compound  space group  method  result
TaTi₃N₂  Amm2  ML-DFT-PBEsol  ΔE_f -1.32 eV atom⁻¹
Al(001) on SiO2(0001) (quartz structure)  -  ML-r2SCAN+rVV10 with HSE06 band edges  n-type Schottky barrier height 2.34 eV